These calculated values have been blurred a little, so none is exact

{"compound": "monoclinic HfO2", "space_group": "P21/c", "system": "nearest-neighbor pair of a Cu_i interstitial and C at an O site", "method": "approximate HSE06", "remark": "the host may rearrange around C_O–Cu_i(+4); a level of C_O–Cu_i may be missing", "energy released by the reaction C_O(+3) + Cu_i(+1) → C_O–Cu_i(+4) [eV]": 0.45}
{"compound": "θ-Al2O3", "system": "Mg on Al's site next to a vacancy of Al", "method": "approximate HSE06", "remark": "Mg_Al–v_Al can rearrange into a lower defect", "binding energy of the neutral pair [eV]": -0.27}
{"compound": "2H-WS2", "system": "N-on-S substitution and the S vacancy side by side", "method": "approximate HSE06", "remark": "N_S–v_S(-2) has its parts in two layers", "-1/-2 level relative to the VBM [eV]": 0.8}
{"compound": "diamond", "system": "Be on C's site next to a vacancy of C", "method": "approximate HSE06", "association energy for Be_C(-2) + v_C(0) → Be_C–v_C(-2) [eV]": 3.49}
{"compound": "monoclinic ZrO2", "space_group": "P21/c", "system": "Ga_Zr-Hf_Zr pair", "method": "approximate HSE06", "remark": "the host may rearrange around Ga_Zr–Hf_Zr(+1)", "location of ε(+1/0) above the valence band edge [eV]": 0.45}
{"compound": "4H-SiC", "system": "C_Si-N_i pair", "method": "approximate HSE06", "remark": "C_Si–N_i(-1) can rearrange into a lower defect; C_Si–N_i can rearrange into a lower defect; N_i can rearrange into a lower defect", "defect-pair binding energy for C_Si(0) + N_i(-1) → C_Si–N_i(-1) [eV]": 1.85}
{"compound": "rhombohedral LaAlO3", "system": "Ca in place of one La atom", "method": "approximate HSE06", "0/-1 level below the conduction band minimum [eV]": 4.9}
{"compound": "hafnon, HfSiO4", "system": "vacancy of Hf next to a vacancy of O", "method": "approximate HSE06", "0/-2 charge-state transition energy above the VBM [eV]": 2.09}
{"compound": "silicon", "system": "Al_Si-Fe_i pair", "method": "approximate HSE06", "ε(+1/0) referenced to the valence band edge [eV]": 0.71}
{"compound": "alpha-GaN", "system": "Li replacing a Ga atom next to a Sc atom occupying a Ga site", "method": "approximate HSE06", "transition level for 0/-1 relative to the VBM [eV]": 0.8}
{"compound": "wurtzite AlN", "system": "one N atom in an interstitial position in the first coordination shell of Ge at a site normally held by Al", "method": "approximate HSE06", "binding energy of the +1 complex [eV]": -0.22}
{"compound": "InGaZnO4", "space_group": "P2/m", "system": "Sb_int in the +5 charge state, ordered crystalline", "method": "approximate r2SCAN", "remark": "In r2SCAN a form with the displaced host atom further from the guest, or the host further rearranged, lies up to 0.8 eV below the lowest compact form; The lowest form's or the saddle's largest moves, in the smaller cell and then in HSE06, add up to over 0.8 Å, so HSE06's value is less sure", "kinetic barrier to long-range diffusion (along [0 1 0]) [eV]": 2.21}
{"compound": "α-quartz SiO2", "system": "C on Si's site", "method": "approximate HSE06", "transition level above valence band (+1/0) [eV]": 1.09}
{"compound": "monoclinic Ga2O3", "system": "Cl_O-N_O complex", "method": "approximate HSE06", "binding energy (Fermi level at the conduction band's bottom) [eV]": 0.74}
{"compound": "BAs", "space_group": "F-43m", "system": "migration of interstitial Ge, zinc-blende, charge 0", "method": "approximate r2SCAN", "energy barrier for diffusion (excluding formation) (in all three dimensions) [eV]": 1.69}
{"compound": "HfZrO4", "space_group": "Pc", "system": "1NN complex of substitutional Mg on the Hf site with Al occupying one Zr site, an ordered alloy", "method": "approximate HSE06", "remark": "the host may rearrange around Al_Zr–Mg_Hf(0); Al_Zr–Mg_Hf can rearrange into a lower defect; the host may rearrange around Mg_Hf(0)", "fixed-charge binding energy (q = 0) [eV]": 0.97}